Estimated by a model fitted to DFT

According to estimated r2SCAN+rVV10, Fm-3m PtSn2(110) on P6/mmm ZrB2(10-11) has a work of separation of 2.17 J/m².
At the estimated r2SCAN+rVV10 level, P63/mmc Ru(10-11) on Pm-3m LiTl(110) shows a work of separation of 2.84 J/m².
At the estimated r2SCAN+rVV10 level, trigonal Ag$_2$BaS$_2$(10$\bar{1}$1) on rhombohedral SmSI(0001) shows a work of separation of 0.32 J/m².
According to estimated r2SCAN+rVV10, body-centered cubic K(111) on C11b TaNi$_2$(110) has a work of separation of 1.13 J/m².
According to estimated r2SCAN+rVV10, rhombohedral MoB$_2$(10$\bar{1}$1) on orthorhombic CaSO$_4$(100) (remark: this method failed a lab check: work of separation) has a work of separation of 0.85 J/m².
According to estimated r2SCAN+rVV10, Fd-3m ZrW2(110) on P63/mmc Ta4AlC3(0001) has a work of separation of 4.67 J/m².
At the estimated r2SCAN+rVV10 level, cubic LaZn(110) on tetragonal Mo$_3$B$_2$(100) shows a work of separation of 3.31 J/m².
At the estimated r2SCAN+rVV10 level, tetragonal Bi$_2$O$_2$Te(112) on orthorhombic Sr$_3$P$_4$(010) shows a work of separation of 1.05 J/m².
According to estimated r2SCAN+rVV10, Cmcm ScGe(010) on P-62m CaP(10-10) (remark: this method failed a lab check: work of separation) has a work of separation of 1.34 J/m².
According to estimated r2SCAN+rVV10, Fm-3m Rb2TeCl6(100) on R-3m RbSmS2(0001) has a work of separation of 0.47 J/m².
At the estimated r2SCAN+rVV10 level, cubic LuNiSb(110) on hexagonal WSe$_2$(0001) shows a work of separation of 0.6 J/m².
At the estimated r2SCAN+rVV10 level, 3C-Ag(111) on cubic Laves phase MgCu$_2$(100) shows a work of separation of 2.26 J/m².
At the estimated r2SCAN+rVV10 level, trirutile ZnSb$_2$O$_6$(100) on rhombohedral Ba$_2$PCl(10$\bar{1}$4) shows a work of separation of 1.64 J/m².
At the estimated r2SCAN+rVV10 level, hexagonal CaAgAs(10$\bar{1}$0) on rhombohedral Bi$_2$Te$_2$Se(0001) shows a work of separation of 0.7 J/m².
According to estimated r2SCAN+rVV10, InSe(0001) [P6$_3$/mmc] on rhombohedral RbDyS$_2$(0001) has a work of separation of 0.24 J/m².
At the estimated r2SCAN+rVV10 level, rutile-type RuO$_2$(110) on tetragonal RbN$_3$(101) (remark: this method failed a lab check: work of separation) shows a work of separation of 0.82 J/m².
According to estimated r2SCAN+rVV10, trigonal Sc$_2$C(0001) on tetragonal PrOBr(001) (remark: this method failed a lab check: work of separation) has a work of separation of 0.87 J/m².
According to estimated r2SCAN+rVV10, cubic LaRu$_2$(110) on cubic Laves phase PrMg$_2$(110) has a work of separation of 3.3 J/m².
According to estimated r2SCAN+rVV10, TaN(11$\bar{2}$0) [P$\bar{6}$2m] on cubic FeNi$_3$(110) has a work of separation of 2.94 J/m².
According to estimated r2SCAN+rVV10, rhombohedral PdCoO$_2$(0001) on cubic MgPd(111) has a work of separation of 3.74 J/m².
At the estimated r2SCAN+rVV10 level, tetragonal PtS(001) on rhombohedral AlF$_3$(01$\bar{1}$2) shows a work of separation of 0.59 J/m².
At the estimated r2SCAN+rVV10 level, Os(0001) on YF3(010) (β-YF3 structure) (remark: this method failed a lab check: a work of adhesion's change between two substrates) shows a work of separation of 0.44 J/m².
At the estimated r2SCAN+rVV10 level, the Ca-terminated CaZrO$_3$(010)/Au(001) interface (remark: this method failed a lab check: a work of adhesion's change between two substrates) shows a work of separation of 1 J/m².
At the estimated r2SCAN+rVV10 level, Fd-3m YIr2(110) on Fm-3m Ag(111) shows a work of separation of 2.61 J/m².